{"formula": "NiMg₆Zr₅", "sg": "P3̄m1, #164", "xc": "ML-r2SCAN meta-GGA", "longitudinal acoustic velocity [km/s]": 5.04}
{"formula": "Sr2BaAl2Sb4", "sg": "C2/m", "xc": "ML-r2SCAN+rVV10", "average interband dielectric loss factor ε″ over the 800–2500 nm band": 2.8}
{"formula": "MoMg2Al8", "sg": "Immm", "xc": "ML-r2SCAN meta-GGA", "elastic stiffness constant C44 [GPa]": 56.8}
{"formula": "LaPO₄", "sg": "P2₁/c, #14", "case": "(010) slab, from the bulk band edges", "xc": "ML-r2SCAN meta-GGA", "E_vac − E_CBM [eV]": 1.67}